Output of a DFT surrogate for real and hypothetical materials (not first-principles results):

a-SiBaOxNy (Si:Ba = 51:49, O:N = 65:35) was studied in ML-DFT (r2SCAN) (remark: a learned potential made the glass), where its static dielectric constant equals 12.8. Within ML-DFT (r2SCAN), amorphous Zn70Ga21W9 oxide (remark: a learned potential made the glass) is found to have a static dielectric constant of 13.4. Within ML-DFT (r2SCAN), amorphous Pt47Ta30Ge23 oxide (remark: a learned potential made the glass) is found to have a static dielectric constant of 13.2. Within ML-DFT (r2SCAN), a-In0.6Sn0.17Y0.15Ge0.08O1.625 (remark: a learned potential made the glass) is found to have a static dielectric constant of 15.8. Within ML-DFT (r2SCAN), a-Al0.69Li0.18Sr0.13O1.255 (remark: a learned potential made the glass) is found to have a static dielectric constant of 8.7. amorphous Y25Se55S20 was studied in ML-DFT (r2SCAN) (remark: a learned potential made the glass), where its static dielectric constant equals 16.8. Within ML-DFT (r2SCAN), a-B0.41Si0.39Zn0.2O1.595 (remark: a learned potential made the glass) is found to have a static dielectric constant of 4.95. Within ML-DFT (r2SCAN), amorphous Sb47S27Te26 (remark: a learned potential made the glass) is found to have a static dielectric constant of 36.1. a-Ga0.47Zn0.22Al0.2In0.11O1.39 was studied in ML-DFT (r2SCAN) (remark: a learned potential made the glass), where its static dielectric constant equals 11.4. a-Al0.52Lu0.3Si0.18O1.59 was studied in ML-DFT (r2SCAN) (remark: a learned potential made the glass), where its static dielectric constant equals 9.3. Within ML-DFT (r2SCAN), a-SiYOxNy (Si:Y = 96:4, O:N = 38:62) (remark: a learned potential made the glass) is found to have a static dielectric constant of 7.39. a-SiBBaOxNy (Si:B:Ba = 55:25:20, O:N = 57:43) was studied in ML-DFT (r2SCAN) (remark: a learned potential made the glass), where its static dielectric constant equals 8.1.